# Properties predicted by machine learning for known or invented materials

At the ML-r²SCAN+U level, the (100) face of monoclinic Sr2Ge3O8 (C2/m) (from the bulk band edges) shows an ionization potential of 2.77 eV.